# Neural-network predictions for known or invented materials (not first-principles results)

Crystal  Functional  Interface energy [J/m²]
Ni2In/AlGaN2(000-1) stack  ML-r2SCAN  1.5
Mo3Si on AlGaSb2(110)  ML-r2SCAN  1.5
Y2In on GaAs(110)  ML-r2SCAN  -1.6
Ta5Si3/SiGe(110) stack  ML-r2SCAN  1.5
Au3In on AlGaN2(000-1)  ML-r2SCAN  1.5
Ni2Si/ZnO(000-1) stack  ML-r2SCAN  0.5
Ti3Ir/CdSe(10-10) stack  ML-r2SCAN  -0.2
K on H-terminated diamond(001)  ML-r2SCAN  0.6
Sc5Si3/Si(111) stack, with As segregation  ML-r2SCAN  0.2
Zr2Pd/BeTe(001) stack  ML-r2SCAN  0.2
HfRh3/BAs(110) stack  ML-r2SCAN  0.8
YRh/BeTe(110) stack  ML-r2SCAN  -0.4
Ti/Ga2AsP(001) stack  ML-r2SCAN  -1.3
α-FeSi2/BP(001) stack  ML-r2SCAN  1.7
Zr5Ge3/CdSe(10-10) stack  ML-r2SCAN  -0.3
PtGe2/GaSb(110) stack  ML-r2SCAN  0.5
Gd5Si3/3C-SiC(110) stack  ML-r2SCAN  1.8
Nb3Au on β-Ga2O3(-201)  ML-r2SCAN  -0.9
ZrTe3 on 6H-SiC(000-1)  ML-r2SCAN  1.5
ScPd/4H-SiC(000-1) stack  ML-r2SCAN  1.5
Ti2Pd3 on BeTe(001)  ML-r2SCAN  0.6
NbCrN/diamond(110) stack  ML-r2SCAN  3.4
PdGa/AlGaAs2(110) stack  ML-r2SCAN  1.0
Ca5Ge3/SiGe(110) stack  ML-r2SCAN  0.4
RhSn2/H-terminated diamond(111) stack  ML-r2SCAN  -0.2
Nb3Rh/AlN(0001) stack  ML-r2SCAN  2.3
Ni3Si/CdTe(001) stack  ML-r2SCAN  1.3
RhPb/AlAs(001) stack  ML-r2SCAN  0.6
Ni2In/6H-SiC(0001) stack  ML-r2SCAN  0.7
ErAs/InAlAs2(110) stack  ML-r2SCAN  0.7
TiPt8/3C-SiC(110) stack  ML-r2SCAN  0.7
TiB2/GaSb(110) stack  ML-r2SCAN  2.1